tetragonal ZnGeP2 (zinc germanium diphosphide) [I-42d], Zn/Ge site exchange, charge: 0 / ML-r²SCAN / energy to exchange two nearby atoms: 0.94 eV
orthorhombic InGa [Cmcm], In/Ga site exchange, charge: 0 / ML-r²SCAN / energy to exchange two nearby atoms: 0.22 eV
Sn2MoO4 [P4/nmm], Sn and Mo on each other's sites, charge: 0 / ML-r²SCAN+U / energy to exchange two nearby atoms: 2.24 eV
monoclinic KZr14Ti2W2N21 [Pm], W/Ti site exchange, charge: 0 / ML-r²SCAN / energy to exchange two nearby atoms: -0.30 eV
trigonal La2ZnO4 [P-31m], Zn/O site exchange, charge: 0 / ML-r²SCAN / energy to exchange two nearby atoms: 4.86 eV
orthorhombic Zr5Sb3 [Pnma], Sb/Zr site exchange, charge: 0 / ML-r²SCAN / energy to exchange two nearby atoms: 3.01 eV
Sr5Ca5O13 [P4/m], Ca and Sr on each other's sites, charge: 0 / ML-r²SCAN+U / energy to exchange two nearby atoms: 0.12 eV
SrMgRh [Pnma], Mg and Sr on each other's sites, charge: 0 / ML-r²SCAN / energy to exchange two nearby atoms: 1.23 eV